orthorhombic Be5Al2Ga3B5O20 (space group Pnma, #62)
functional: ML-r2SCAN+U
phonon contribution to the Helmholtz free energy (T = 600 K): 47 meV/atom

triclinic Cr9Sb4Te12As2S6 (space group P-1, #2)
functional: ML-r2SCAN
phonon contribution to the Helmholtz free energy (T = 600 K): -172 meV/atom

tetragonal Li2MgSnS4 (space group I-42m, #121)
functional: ML-r2SCAN
phonon contribution to the Helmholtz free energy (T = 600 K): -104 meV/atom

GdInO3 (space group Pnma)
functional: ML-r2SCAN
phonon contribution to the Helmholtz free energy (T = 600 K): -83 meV/atom

tetragonal Ba2BrClF2 (space group P4mm, #99)
functional: ML-r2SCAN
phonon contribution to the Helmholtz free energy (T = 600 K): -180 meV/atom

orthorhombic CsCu5S3
functional: ML-r2SCAN
phonon contribution to the Helmholtz free energy (T = 600 K): -187 meV/atom

cubic Mn2HfSi (space group Fm-3m, #225)
functional: ML-r2SCAN
phonon contribution to the Helmholtz free energy (T = 600 K): -129 meV/atom

cubic Ba4SnSb4 (space group P-43n, #218)
functional: ML-r2SCAN+rVV10
phonon contribution to the Helmholtz free energy (T = 600 K): -257 meV/atom

monoclinic NiRhS4 (space group P2_1/c, #14)
functional: ML-r2SCAN
phonon contribution to the Helmholtz free energy (T = 600 K): -88 meV/atom

trigonal CuPd2S3 (space group P-3m1, #164)
functional: ML-r2SCAN
phonon contribution to the Helmholtz free energy (T = 600 K): -127 meV/atom

rhombohedral CoGeTe3 (space group R-3, #148)
functional: ML-r2SCAN+rVV10
phonon contribution to the Helmholtz free energy (T = 600 K): -182 meV/atom

La6Lu4Si4Sn6O35 (space group C2221)
functional: ML-r2SCAN
phonon contribution to the Helmholtz free energy (T = 600 K): -47 meV/atom